Surrogate-model predictions

surrogate r2SCAN+rVV10 gives Nb4O5 (100) on AgTaF6 (001) (remark: this method failed a lab check: work of separation) a work of separation of 1.71 J/m².
surrogate r2SCAN+rVV10 predicts that the interface between Zn (0001) and ReB2 (10−10) (remark: this method has passed no lab check, and failed one on pairs that react) has a work of separation of 2.76 J/m².
surrogate r2SCAN+rVV10 gives Ti8Se3 (20-1) on Cr3C (010) a work of separation of 5.26 J/m².
surrogate r2SCAN+rVV10 predicts that hexagonal NbN (10-11) on YMg (100) has a work of separation of 3.21 J/m².